crystal; symmetry; case; method; remark; result
Ti4CN; R-3m; (01-12) surface; an ML model of the study of adsorption in HSE06+D4 (starting from r2SCAN's structures); -; ΔE_H* (HSE06+D4) -1.39 eV
GaSbO4; P2_1/c; -; ML-r2SCAN; -; effective hole mass 1.75 m_e
W contact on CdSe(0001); -; -; ML-r2SCAN; -; areal energy density of the interface 1.67 J/m²
bcc Ta; -; isolated S solute atom; ML-r2SCAN; -; solution energy E_sol (elemental solute reference) -0.08 eV
bazirite (BaZrSi3O9); -; Si-on-Zr antisite; ML-r2SCAN with HSE06 band edges; further charges may be stable; (+/0) charge transition level above the VBM 1.14 eV
Mg4In3Ga3; R-3; (10-10) surface; ML-r2SCAN+rVV10; -; E_surf 0.68 J/m²
Si0.3125Ge0.6875/Zn0.375Cd0.625S on MgS(110); -; -; ML-HSE06+SOC; this method failed a lab check; VBO (Si0.3125Ge0.6875 relative to Zn0.375Cd0.625S) 1.81 eV
AlF3(11−20) (rhombohedral trifluoride structure)/Os(0001) interface; -; -; ML-r2SCAN+rVV10 with HSE06 band edges; -; electron barrier height 2.42 eV
film of crystalline CuNb on amorphous HfO2, interfacial oxygen 2 nm⁻²; -; -; ML-r2SCAN; "a learned potential made the glass; this method failed a lab check"; metal gate effective work function 4.05 eV
ZrTiSi; I4/mmm; -; ML-r2SCAN, quasi-harmonic to first order; -; direction-averaged linear expansion coefficient αL(300 K) computed with the r2SCAN functional 7.3 10⁻⁶/K
K2PdBr6; Fm-3m; -; ML-r2SCAN+rVV10; -; effective hole mass 1.46 m_e
TiAl-terminated Ti3AlC(001) (antiperovskite structure)/CoAl(110) interface; -; -; ML-r2SCAN+rVV10; this method failed a lab check; work of separation 3.35 J/m²